compound & method & remark & Schottky barrier Φn [eV] \\
\hline
P6₃/mcm Ti₅Si₃ (10-10)/Fm-3m NaCl (100) stack & ML-r2SCAN+rVV10 with HSE06 band edges & this method failed a lab check & 0.79 \\
Fm-3m Cu (111)/R-3m KLaTe₂ (0001) stack & ML-r2SCAN+rVV10 with HSE06 band edges & this method failed a lab check & 2.00 \\
Im-3m V(100) on I4/mmm Ba4Sb2O(001) & ML-r2SCAN+rVV10 with HSE06 band edges & this method failed a lab check & -0.12 \\
Fm-3m Co2FeAl(100) on F-43m ZnSe(110) & ML-r2SCAN+rVV10 with HSE06 band edges & this method failed a lab check & 0.65 \\
I4/mmm In (001)/P6₃/mmc InSe (0001) stack & ML-r2SCAN+rVV10 with HSE06 band edges & this method failed a lab check & -0.30 \\
Fm-3m CoSi₂ (110)/R-3m NiBr₂ (0001) stack & ML-r2SCAN+rVV10 with HSE06 band edges & this method failed a lab check & 1.25 \\
Im-3m W (110)/Fm-3m MgO (100) stack & ML-r2SCAN+rVV10 with HSE06 band edges & this method failed a lab check & 3.21 \\
Pm-3m Ni₃Ge (100)/C222₁ Y₃TaO₇ (010) stack, fit 2 & ML-r2SCAN+rVV10 with HSE06 band edges & this method failed a lab check & 2.13 \\
Pm-3m Ti3InN(111) on F-43m CdS(111)A & ML-r2SCAN+rVV10 with HSE06 band edges & this method failed a lab check & 0.15 \\
R-3m PdCoO₂ (01-15)/Pm-3m SrTiO₃ (110) stack & ML-r2SCAN+rVV10 with HSE06 band edges & this method failed a lab check & 0.50 \\
Fm-3m Cu (110)/Fm-3m MgSe (100) stack & ML-r2SCAN+rVV10 with HSE06 band edges & this method failed a lab check & 0.54 \\
Im-3m Mo (100)/P6₃mc AlN (10-10) stack, fit 2 & ML-r2SCAN+rVV10 with HSE06 band edges & this method failed a lab check & 2.60 \\
P6₃/mmc NiSb (0001)/P6₃mc GaN (10-10) stack & ML-r2SCAN+rVV10 with HSE06 band edges & this method failed a lab check & 1.26 \\
Fm-3m Ni (100)/Pca2₁ CoAsS (100) stack, fit 4 & ML-r2SCAN+rVV10 with HSE06 band edges & this method failed a lab check & 0.74 \\
P4₂/mnm TaO₂ (100)/P-43n Ag₃PO₄ (100) stack & ML-r2SCAN+rVV10 with HSE06 band edges & this method failed a lab check & 0.17 \\
Fm-3m Ag (100)/F-43m AlP (110) stack, fit 3 & ML-r2SCAN+rVV10 with HSE06 band edges & this method failed a lab check & 0.85 \\
Cmmm BiTi8O7(010) on I4/m Ba2CaWO6(112) & ML-r2SCAN+rVV10 with HSE06 band edges & this method failed a lab check & 0.26 \\
P6/mmm LaGa₂ (0001)/P-3m1 La₂O₂Se (01-11) stack & ML-r2SCAN+rVV10 with HSE06 band edges & this method failed a lab check & 0.66 \\
P6/mmm LaGa₂ (10-12)/Fm-3m Li₂Te (110) stack & ML-r2SCAN+rVV10 with HSE06 band edges & this method failed a lab check & 0.93 \\
P-3m1 TiSe2(0001) on P63/mmc LiO(0001) & ML-r2SCAN+rVV10 with HSE06 band edges & this method failed a lab check & 3.33 \\
P2₁/m Pt₆Si₅ (001)/R3m InSe (0001) stack, fit 2 & ML-r2SCAN+rVV10 with HSE06 band edges & this method failed a lab check & -0.03 \\
Pm-3m Ti₃InN (111)/I4/mcm BaTe₂ (112) stack & ML-r2SCAN+rVV10 with HSE06 band edges & this method failed a lab check & 0.53 \\
P21/m ZrTe3(001) on P21/c HfO2(10-1), fit 2 & ML-r2SCAN+rVV10 with HSE06 band edges & this method failed a lab check & 3.65 \\
Fm-3m TaN (100)/Pmc2₁ AlGaN₂ (010) [wurtzite (10-10)] stack & ML-r2SCAN+rVV10 with HSE06 band edges & this method failed a lab check & 1.86 \\